All values below are estimates from a machine-learned model of what the named method would give, not calculations or measurements. Some random noise has been added.

ML-predicted HSE06 hybrid DFT | the Na_Ge-Bi_Si associate in zinc blende SiGe (an ordered alloy) | binding energy of the complex (neutral pair from neutral constituents, > 0 is attractive) | about 2.73 eV
Next is a single P4V defect in diamond-cubic Ge (Fd-3m, no. 227), where ML-predicted HSE06 hybrid DFT puts the full dissociation energy (cost of separating the cluster into a vacancy and individual dopants, all neutral) at about 5.87 eV.
For the sequential binding energy (energy with which the preformed neutral cluster holds one further neutral interstitial) of the W interstitial held at the vacancy-dopant cluster Be3V in germanium, ML-predicted HSE06 hybrid DFT yields 2.89 eV.
ML-predicted HSE06 hybrid DFT complex binding energy (neutral pair from neutral constituents, positive = bound) for B on Si's site next to Pd on Si's site in diamond cubic Si (Fd-3m): about 0.5 eV.
The ML-predicted HSE06 hybrid DFT result for the sequential binding energy (energy with which the preformed neutral cluster holds one further neutral interstitial) of an interstitial Ti atom held at the Ga4V complex in diamond-cubic Ge (Fd-3m) is 2.94 eV.
At the ML-predicted HSE06 hybrid DFT level, the pair binding energy for neutral defects (> 0 is attractive) for a pair made of an As-on-Si substitution and a Ru interstitial in zinc-blende Si0.5Ge0.5 (ordered alloy phase) is 0.3 eV.
Turning to Na on Si's site next to interstitial Ni in zinc-blende SiGe (F-43m, an ordered alloy), the ML-predicted HSE06 hybrid DFT Eb (neutral defects, positive = bound) amounts to about 2.1 eV.
The E_b (> 0 is attractive) for neutral pair from neutral constituents that ML-predicted HSE06 hybrid DFT assigns to H_Si-Se_Si in diamond cubic Si is about 2.9 eV.
With exchange and correlation described by ML-predicted HSE06 hybrid DFT, the Eb (neutral pair from neutral constituents, isolated defects minus complex) for the (Cl_i–Cl_Ge) defect complex in diamond-cubic germanium is 2.2 eV.
Within the ML-predicted HSE06 hybrid DFT approximation, the attachment energy (one extra neutral interstitial joining a neutral cluster, positive if bound) for Si containing an extra S atom between lattice sites attached to the dopant-decorated vacancy B3V takes the value about 5.68 eV.
For Co on Ge's site next to interstitial Cu in zinc-blende SiGe (F-43m, an ordered alloy), the binding energy (neutral pair from neutral constituents, energy released on pairing) expected from ML-predicted HSE06 hybrid DFT is about 2.07 eV.
If ML-predicted HSE06 hybrid DFT is used for the C_i-Ni_Ge associate in diamond-cubic germanium (Fd-3m), the resulting binding energy (positive if they attract) (between neutral defects) is 1.8 eV.
When O(Ge)-Cr(Ge) in zinc blende SiGe (ordered mixed crystal) is treated with ML-predicted HSE06 hybrid DFT, the binding energy (neutral defects, > 0 is attractive) is about 1.0 eV.
The short answer is that the ML-predicted HSE06 hybrid DFT binding energy E_b for neutral defects (positive if bound) for As_{Si}–Ta_{Si} in zinc-blende Si0.5Ge0.5 (F-43m, an ordered alloy) is about 0.60 eV.
Method: ML-predicted HSE06 hybrid DFT; property: incremental interstitial binding energy; structure: the S_i defect added to a cluster of one Be substituted next to a vacancy in diamond cubic Si (Fd-3m) (remark: all defects neutral); value: 5.9 eV.
For the dopant-decorated vacancy N2S2V in Si, the ML-predicted HSE06 hybrid DFT overall cluster binding energy (all species neutral, positive when more stable than the fully separated parts) is 10.6 eV.
